Neural-network predictions for real and hypothetical materials (not first-principles results):

Ba4SrAg2Bi2O9 (P-1) by ML-r²SCAN shifted to the HSE06 gap -> direct absorption at 589 nm 0.0 per μm
Mg₃USc₂Sb₆ (C2/m) by ML-r²SCAN shifted to the HSE06 gap -> direct absorption at 589 nm 45.3 per μm
Li₁₃H₁₂ClF₃O₂ (P2₁) by ML-r²SCAN+rVV10 shifted to the HSE06 gap -> direct absorption at 589 nm 0.0 per μm
MgIr₂As₄C₁₂ (P1) by ML-r²SCAN+U shifted to the HSE06 gap -> direct absorption at 589 nm 5.4 per μm